A fitted model's guesses for known or invented materials:

1. Ag3TcBr2F6 (C2/m): ML-r2SCAN volume per atom 18.1 Å3/atom
2. Ba4Sc2Ta5Ge2Se18 (P-3m1): ML-r²SCAN+rVV10 ρλ 75 ×10⁻¹⁶ Ω m²